Estimated by a model fitted to DFT

compound  symmetry  system  method  result
InGaZnO4  P2/m  one Zr atom in place of a host Zn atom with an empty Zn lattice site as its nearest neighbour, an ordered alloy  ML-predicted HSE06  pair binding energy (Zr_Zn(+2) + v_Zn(0) → Zr_Zn–v_Zn(+2)) 0.59 eV
monoclinic HfO2  -  Si on O's site next to Sr on Hf's site  ML-estimated HSE06  binding energy with pair and constituents neutral 5.22 eV
alpha-quartz SiO2  -  Na_Si-Sn_Si complex  estimated HSE06  binding energy of the +1 complex 0.95 eV
monoclinic ZrO2  -  Ti_Zr-Cu_i complex  surrogate HSE06  binding energy at E_F = the conduction band's bottom 0.16 eV
silicon  -  interstitial Fe next to interstitial O  ML-predicted HSE06  binding energy (Fermi level at mid-gap) 0.44 eV
cubic GaAs  -  Si at a Ga site next to a N_i interstitial  ML-estimated HSE06  binding energy of the neutral pair 1.61 eV
beta-Si3N4  -  Re at a site normally held by Si immediately neighbouring the Cr_i defect  estimated HSE06  binding energy associated with Re_Si(0) + Cr_i(+1) → Re_Si–Cr_i(+1) 1.28 eV
rutile SnO2  -  Si_Sn-Ni_i complex  ML-predicted HSE06  fixed-charge binding energy for Si_Sn(0) + Ni_i(+1) → Si_Sn–Ni_i(+1) 0.66 eV
3C-SiC  -  Pd occupying one C site in the first coordination shell of one Ge atom in place of a host C atom  surrogate HSE06  association energy for Ge_C(0) + Pd_C(0) → Ge_C–Pd_C(0) 0.13 eV
beta-Ga2O3  C2/m  nearest-neighbour pair of Br at a site normally held by O and the Be_Ga substitutional defect  ML-estimated HSE06  neutral binding energy 4.33 eV
bixbyite In2O3  Ia-3  first-neighbour pair formed by the Si-on-In substitution and the Ca_In substitutional defect  ML-HSE06  Fermi-level-dependent binding energy at mid-gap 0.67 eV
CaF2  Fm-3m  barium in place of one calcium atom beside silver in place of one calcium atom  ML-estimated HSE06  binding energy (positive if they attract) (between neutral defects) 0.33 eV
theta-Al2O3  -  Ni at an interstitial site next to F substituting for O  ML-HSE06  complex binding energy, F_O(+1) + Ni_i(+2) → F_O–Ni_i(+3) -1.18 eV
CuAu-I ordered InGaAs2  P-4m2  Ta occupying one In site and an interstitial Cu atom side by side, an ordered alloy  ML-predicted HSE06  binding energy at E_F = the valence band's top -0.48 eV
diamond-cubic Ge  Fd-3m  S on Ge's site next to interstitial Ni  surrogate HSE06  binding energy (positive if they attract) (Fermi level at the valence band's top) 0.1 eV
wurtzite AlN  -  As atom occupying a N site next to a Mn interstitial  ML-predicted HSE06  reaction energy gain for As_N(0) + Mn_i(0) → As_N–Mn_i(0) 0.34 eV